However they are worded, all statements below give machine-learned estimates of the named method's results, not calculations or measurements. Some random noise has been added.

Modelling the Cr(110)/Ti-terminated Ti$_{5}$Si$_{3}$(0001) (Mn5Si3 type) junction incorporating boron at a coverage of 1/3 ML (remark: not checked against measurements) with ML-estimated r²SCAN, one finds that the relaxed separation work (lower of the values for leaving the impurity on the film or on the substrate) is 4.3 J/m².
Entry for an overlayer of Sn(100) on Al-terminated V$_{2}$AlC(0001) (211 MAX type) with 2.6 atoms of silicon per square nanometre at the buried interface (remark: this method has passed no lab check, and failed one on pairs that react): ML-estimated r²SCAN+rVV10 relaxed separation work (lower of the values for leaving the impurity on the film or on the substrate) = 1.8 J/m².
The ML-estimated r²SCAN+rVV10 prediction for the relaxed work of separation (impurity left on the energetically preferred surface) of the Hf(0001)/ZrO$_{2}$(210) (polar orthorhombic hafnia structure) interface with magnesium impurities at 6.0e14 cm⁻² (remark: this method failed a lab check: a work of adhesion's change between two substrates) is 1.8 J/m².
According to ML-estimated r²SCAN+rVV10, the relaxed work of separation (impurity left on the energetically preferred surface) for Pt(111) on B-terminated ReB$_{2}$(0001) (rhenium diboride type) with hydrogen at 0.71 monolayer coverage trapped beneath the film (remark: this method has passed no lab check, and failed one on pairs that react) equals 2.48 J/m².
Applied to Pb(111)/Zr-terminated Zr$_{2}$SnC(0001) (211 MAX type) with 5.8 zirconium atoms per square nanometre between film and substrate (remark: not checked against measurements), ML-estimated r²SCAN gives the relaxed work of separation (cost per unit area of detaching the film, with the impurity on the more favourable face) as 2.0 J/m².
When a film of Ag(111) on Ti-terminated Ti$_{5}$Si$_{3}$(10$\bar{1}$1) (Mn5Si3 type) with boron at a dose of 8.2e14 cm^-2 at the interface (remark: not checked against measurements) is treated with ML-estimated r²SCAN, the interfacial work of separation is 1.82 J/m².
The ML-estimated r²SCAN+rVV10 result for the work of separation of Mo(110) on Y$_{2}$O$_{3}$(110) (bixbyite type) with a sheet density of 7.6e14 boron atoms per cm² where the two meet (remark: this method failed a lab check: a work of adhesion's change between two substrates) is 2.5 J/m².
For Pt(001)/SrMoO$_{4}$(112) (scheelite type) with 12.1 oxygen atoms per square nanometre between film and substrate (remark: not checked against measurements), we find the ML-estimated r²SCAN relaxed adhesion energy (work per area to split the interface, minimized over which surface keeps the impurity) to be 0.1 J/m².
At the ML-estimated r²SCAN+rVV10 level, the relaxed interfacial work of separation for an interface holding 1/3 ML of boron between Ir(111) and Pd$_{2}$Si(0001) (Fe2P type) (remark: this method has passed no lab check, and failed one on pairs that react) is 3.68 J/m².
The predicted relaxed separation work (lower of the values for leaving the impurity on the film or on the substrate) for the Nb(110)/Ta$_{2}$C(01$\bar{1}$1) (anti-CdI2 type) stack with 9.2 atoms of manganese per square nanometre between the layers (remark: this method has passed no lab check, and failed one on pairs that react), using ML-estimated r²SCAN+rVV10, is about 4.99 J/m².
For the Ag(111)-on-IrO$_{2}$(110) (rutile type) interface carrying 1.00 ML of carbon (remark: this method has passed no lab check, and failed one on pairs that react), the ML-estimated r²SCAN+rVV10 relaxed work of adhesion is 0.8 J/m².
